# Approximate values from a learned model for materials that may not exist

CuSr<sub>2</sub>N (space group Cmcm) by ML-r2SCAN => wavelength at the reflectance minimum 464 nm
Bi<sub>6</sub>Ni<sub>3</sub>Ga<sub>3</sub>Hf<sub>22</sub>P<sub>8</sub> (space group P2/m) by ML-r2SCAN => wavelength at the reflectance minimum 492 nm
Sn<sub>4</sub>Al<sub>3</sub>InSr<sub>2</sub> (space group P-4m2) by ML-r2SCAN => wavelength at the reflectance minimum 666 nm
Ga<sub>3</sub>Au<sub>4</sub>Pd<sub>2</sub>Sb (space group P3m1) by ML-r2SCAN => wavelength at the reflectance minimum 531 nm